Q: What does ML-r²SCAN give for Li4Be2N2O9 (R3c)?
A: The maximum phonon wavenumber is 1449 1/cm.

Task: estimate the ML-r2SCAN+U result for Ba3NiRu2O9 (P63/mmc).
Answer: maximum phonon wavenumber 759 1/cm

Task: estimate the ML-r²SCAN result for Al$_{3}$(BTe$_{3}$)S$_{3}$ (P$\bar{1}$, No. 2).
Answer: maximum phonon wavenumber 861 1/cm

Q: What does ML-r2SCAN+U give for CaMn$_{2}$F$_{6}$ (P$\bar{3}$1m, No. 162)?
A: The maximum phonon wavenumber is 468 1/cm.

Q: What does ML-r²SCAN give for CaZnSi$_{2}$As$_{4}$ (I$\bar{4}$, No. 82)?
A: The maximum phonon wavenumber is 418 1/cm.

Task: estimate the ML-r2SCAN+rVV10 result for NpBr$_{3}$ (Pmmn, No. 59).
Answer: maximum phonon wavenumber 175 1/cm

Q: What does ML-r²SCAN give for SnTa$_{2}$O$_{6}$ (C2, No. 5)?
A: The maximum phonon wavenumber is 933 1/cm.

Q: What does ML-r²SCAN give for Zr$_{7}$TaTiO$_{18}$ (Pmn2$_{1}$, No. 31)?
A: The maximum phonon wavenumber is 785 1/cm.

Task: estimate the ML-r2SCAN+U result for Ca$_{12}$Mn$_{2}$ZnCoO$_{16}$ (P$\bar{1}$, No. 2).
Answer: maximum phonon wavenumber 566 1/cm

Q: What does ML-r²SCAN give for BaMg$_{2}$In$_{2}$N$_{4}$ (Cm, No. 8)?
A: The maximum phonon wavenumber is 649 1/cm.

Task: estimate the ML-r2SCAN+rVV10 result for TlSiSe$_{3}$ (R$\bar{3}$, No. 148).
Answer: maximum phonon wavenumber 498 1/cm

Q: What does ML-r²SCAN give for Cu$_{3}$NbSe$_{4}$ (P$\bar{4}$3m, No. 215)?
A: The maximum phonon wavenumber is 321 1/cm.

Task: estimate the ML-r2SCAN+U+rVV10 result for SbI$_{2}$ (P$\bar{3}$m1, No. 164).
Answer: maximum phonon wavenumber 160 1/cm

Q: What does ML-r2SCAN+rVV10 give for ordered MgS$_{0.25}$Se$_{0.75}$ (Pmm2, No. 25)?
A: The maximum phonon wavenumber is 384 1/cm.

Q: What does ML-r2SCAN+rVV10 give for Cd4SSe3 (Pmm2)?
A: The maximum phonon wavenumber is 281 1/cm.

Task: estimate the ML-r²SCAN result for ScTl2CdF11 (P1).
Answer: maximum phonon wavenumber 592 1/cm

Q: What does ML-r²SCAN give for RaBeSiO$_{4}$ (P222$_{1}$, No. 17)?
A: The maximum phonon wavenumber is 1081 1/cm.

Task: estimate the ML-r²SCAN result for MnPt (P4/mmm).
Answer: maximum phonon wavenumber 252 1/cm

Task: estimate the ML-r²SCAN result for Sr$_{2}$SnCO$_{6}$ (P2$_{1}$/c, No. 14).
Answer: maximum phonon wavenumber 1338 1/cm

Q: What does ML-r²SCAN give for Co(ClO$_{3}$)$_{2}$ (P2$_{1}$, No. 4)?
A: The maximum phonon wavenumber is 1120 1/cm.

Task: estimate the ML-r2SCAN+U+rVV10 result for MnBrCl$_{2}$ (C2/m, No. 12).
Answer: maximum phonon wavenumber 341 1/cm

Task: estimate the ML-r2SCAN+rVV10 result for Fr2CoS2 (Ibam).
Answer: maximum phonon wavenumber 321 1/cm

Q: What does ML-r2SCAN+U give for PuSbTaO6 (P42nm)?
A: The maximum phonon wavenumber is 800 1/cm.

Task: estimate the ML-r2SCAN+rVV10 result for SiSe$_{3}$ (P$\bar{4}$2$_{1}$m, No. 113).
Answer: maximum phonon wavenumber 507 1/cm